A fitted model's guesses for possibly hypothetical materials (not simulated directly)

At the ML-DFT-r2SCAN level, amorphous HfO₂ with a CoPd metal gate (remark: a learned potential made the glass) shows a unrelaxed work of separation of 1.40 J/m².

At the ML-DFT-r2SCAN level, amorphous SiO₂ with a Co₃Rh metal gate (remark: a learned potential made the glass) shows a unrelaxed work of separation of 0.90 J/m².

According to ML-DFT-r2SCAN, amorphous ZrO₂ with a crystalline Au₃Ta metal gate (remark: a learned potential made the glass) has a unrelaxed work of separation of 2.29 J/m².

At the ML-DFT-r2SCAN level, amorphous Al₂O₃ with a crystalline SrC metal gate, with 2 interfacial O atoms per nm² (remark: a learned potential made the glass) shows a unrelaxed work of separation of 2.51 J/m².

At the ML-DFT-r2SCAN level, amorphous HfSiO₄ with a crystalline Ta₃ZrN₄ metal gate (remark: a learned potential made the glass) shows a unrelaxed work of separation of 0.70 J/m².

According to ML-DFT-r2SCAN, amorphous Al₂O₃ with a crystalline TaC metal gate (remark: a learned potential made the glass) has a unrelaxed work of separation of 1.45 J/m².

According to ML-DFT-r2SCAN, amorphous SiO₂ with a LuPt metal gate (remark: a learned potential made the glass) has a unrelaxed work of separation of 1.74 J/m².

At the ML-DFT-r2SCAN level, amorphous Al₂O₃ with a Nb₃In metal gate (remark: a learned potential made the glass) shows a unrelaxed work of separation of 1.11 J/m².

According to ML-DFT-r2SCAN, amorphous ZrO₂ with an AgLa metal gate (remark: a learned potential made the glass) has a unrelaxed work of separation of 3.38 J/m².

At the ML-DFT-r2SCAN level, amorphous SiO₂ with a crystalline RuW metal gate (remark: a learned potential made the glass) shows a unrelaxed work of separation of 1.52 J/m².

At the ML-DFT-r2SCAN level, crystalline HfAlC2 on amorphous Al2O3 with 7 O/nm² between them (remark: a learned potential made the glass) shows a unrelaxed work of separation of 1.95 J/m².

According to ML-DFT-r2SCAN, amorphous ZrO₂ with a crystalline Zr₃CoN₄ metal gate, with 4.5 interfacial O atoms per nm² (remark: a learned potential made the glass) has a unrelaxed work of separation of 5.09 J/m².

According to ML-DFT-r2SCAN, amorphous Al₂O₃ with a crystalline WZrN₂ metal gate, with 4.5 interfacial O atoms per nm² (remark: a learned potential made the glass) has a unrelaxed work of separation of 4.06 J/m².

According to ML-DFT-r2SCAN, amorphous Al₂O₃ with a Zr₃Ti metal gate, with 2 interfacial O atoms per nm² (remark: a learned potential made the glass) has a unrelaxed work of separation of 3.41 J/m².

At the ML-DFT-r2SCAN level, amorphous ZrO₂ with a crystalline PdRe metal gate, with 7 interfacial O atoms per nm² (remark: a learned potential made the glass) shows a unrelaxed work of separation of 2.25 J/m².

According to ML-DFT-r2SCAN, amorphous ZrO₂ with a Mg₃La metal gate, with 4.5 interfacial O atoms per nm² (remark: a learned potential made the glass) has a unrelaxed work of separation of 3.54 J/m².

According to ML-DFT-r2SCAN, amorphous ZrO₂ with a crystalline TcTi metal gate, with 7 interfacial O atoms per nm² (remark: a learned potential made the glass) has a unrelaxed work of separation of 3.80 J/m².

At the ML-DFT-r2SCAN level, amorphous HfO₂ with a largely disordered Zr₃Tc metal gate (remark: a learned potential made the glass) shows a unrelaxed work of separation of 3.82 J/m².

According to ML-DFT-r2SCAN, HfPb on amorphous SiO2 (remark: a learned potential made the glass) has a unrelaxed work of separation of 0.21 J/m².

According to ML-DFT-r2SCAN, amorphous HfO₂ with a Mn₃Ca metal gate (remark: a learned potential made the glass) has a unrelaxed work of separation of 2.66 J/m².

At the ML-DFT-r2SCAN level, amorphous HfO₂ with a largely disordered PtMo metal gate, with 4.5 interfacial O atoms per nm² (remark: a learned potential made the glass) shows a unrelaxed work of separation of 3.06 J/m².

According to ML-DFT-r2SCAN, amorphous SiO₂ with a HfRh metal gate (remark: a learned potential made the glass) has a unrelaxed work of separation of 2.16 J/m².

According to ML-DFT-r2SCAN, AgSi on amorphous SiO2 (remark: a learned potential made the glass) has a unrelaxed work of separation of 0.32 J/m².

According to ML-DFT-r2SCAN, BiTi on amorphous Al2O3 (remark: a learned potential made the glass) has a unrelaxed work of separation of 0.50 J/m².